Learned estimates of DFT results for known or invented materials

According to ML-r2SCAN+rVV10, tetragonal Cd14GeO16 in I-42m has a K0 of 111 GPa.
At the ML-DFT (r2SCAN) level, the Ge–Ru exchange defect in tetragonal Ru2MgGe2 in I4/mmm (charge: 0) shows an antisite pair formation energy (nearby sites) of 2.67 eV.
At the ML-r2SCAN+rVV10 level, a (110)-oriented surface of cubic Ag3CsSe3 in Pm-3n shows an electron work function of 4.67 eV.
According to ML-r2SCAN with HSE06 band edges, a film of LuB2 on GaN (10-10) (remark: this method failed a lab check) has an n-type Schottky barrier height of 0.79 eV.
According to ML-r2SCAN+rVV10 with HSE06 band edges, the single-layer MoSi2N4/TaC (100) interface (remark: this method failed a lab check) has an n-type Schottky barrier height of 0.01 eV.
According to ML-DFT (r2SCAN), orthorhombic ReEr2C2 in Pnma has a G-modulus of 85 GPa.
At the ML-DFT (r2SCAN) level, orthorhombic SnSr3Li in Cmcm shows a predicted band gap of 0.00 eV.
According to ML-r2SCAN with HSE06 band edges, interstitial O in LiVO3 in R3c (remark: further charges may be stable) has a (+1/0) charge transition level above the VBM of 1.87 eV.
At the ML-r2SCAN with HSE06 band edges level, a film of ScPd on Si (001), with segregated Sn (remark: this method failed a lab check) shows an n-type Schottky barrier height of 0.23 eV.
According to ML-DFT (r2SCAN), tetragonal CrCa2Se4 in I4/mmm has a formation energy per atom of -1.42 eV atom⁻¹.
According to ML-DFT (r2SCAN), MgP2 in Imm2 has a me* of 0.44 m₀.
According to ML-r2SCAN+rVV10, the single-layer MoSi2N4/TiS2 interface has a Wad (unrelaxed) of 0.29 J/m^2.